Q: What does ML-r2SCAN+rVV10 give for a NbN(100) contact to ZrS$_3$ monolayer?
A: The work of adhesion W$_{adh}$ for rigid separation is 2.6 J/m2.

Task: estimate the ML-r2SCAN+rVV10 with HSE06 band edges result for Fm-3m SrF2(110) on Immm Na2PtO2(001), fit 2.
Answer: valence-band edge of the film above that of the substrate -5.2 eV

Q: What does ML-r²SCAN give for Pd4AuB (space group C2/m)?
A: The shear modulus G is 42 GPa.

Task: estimate the ML-r²SCAN result for the (001) surface of Mo2AlSi3 (space group Amm2).
Answer: r²SCAN ΔE$_{ads}$(O) -1.1 eV

Q: What does ML-r2SCAN+rVV10 with HSE06 band edges give for $\mathrm{v_{S}}$ in AgSScSe$_2$Sr (space group Cmcm) (under the most favorable growth conditions for the defect) (remark: further charges may be stable)?
A: The energy of defect formation with the Fermi level at the gap centre is 2.3 eV.

Q: What does ML-HSE06 give for Ni$_{17}$O$_{32}$Ta$_6$ (space group P2/m)?
A: The predicted electronic band gap is 3.6 eV.

Task: estimate the ML-HSE06 + SOC result for the GaAs$_{1-x}$Sb$_x$ (x = 0.5625)/GaAs$_{1-x}$Sb$_x$ (x = 0.375) heterojunction, (110) orientation, at the in-plane lattice constant of Al$_{0.625}$Ga$_{0.375}$As (remark: this method failed a lab check).
Answer: valence-band edge of the first layer above that of the second layer 0.2 eV

Task: estimate the ML-r²SCAN result for BeS$_{16}$Se$_2$Sr (space group R$\bar{3}$) (temperature: 300).
Answer: average lattice thermal conductivity κ$_L$ at 300 K without isotope scattering (Boltzmann transport equation, r2SCAN) 0.4 W/(m K)

Q: What does ML-RPBE give for the (0 0 1) facet of AsPdRh$_2$ (space group P4/mmm)?
A: The nitrogen adsorption energy calculated with the RPBE functional is 0.2 eV.

Q: What does ML-r²SCAN give for amorphous Lu43Hf40Si17 oxide (remark: a learned potential made the glass)?
A: The low-frequency dielectric constant is 14.

Q: What does ML-r²SCAN give for NiSSe (space group Imma)?
A: The predicted electronic band gap is 0.0 eV.

Q: What does ML-r²SCAN give for glassy Zn$_{0.21}$Ge$_{0.12}$As$_{0.19}$Se$_{0.48}$ (remark: a learned potential made the glass)?
A: The low-frequency dielectric constant is 12.